Neural-network predictions (not first-principles results)

Calculations on the ML SnSe/Pd(100) interface with ML-r²SCAN+rVV10 yield an unrelaxed interfacial cleavage energy of 2.52 J/m². Calculations on monolayer phosphorene on Ru(0001) with ML-r²SCAN+rVV10 yield an unrelaxed interfacial cleavage energy of 3.80 J/m². Calculations on the ML ZrNCl/NbSe₂ interface with ML-r²SCAN+rVV10 yield an unrelaxed interfacial cleavage energy of 0.23 J/m². Calculations on monolayer WSe2 on ZrSiS with ML-r²SCAN+rVV10 yield an unrelaxed interfacial cleavage energy of 0.31 J/m².